Estimates for ideal, clean interfaces

[ML-predicted r2SCAN+rVV10] PtIn₂ (111) [Fm3̄m]/calcium fluoride (110) [Fm3̄m] interface (remark: this method failed a lab check: work of separation): ideal work of separation = 0.6 J/m²
[ML-predicted r2SCAN+rVV10] F-43m BP(110) on P63/mmc InGaO3(10-12): ideal work of separation = 2.5 J/m²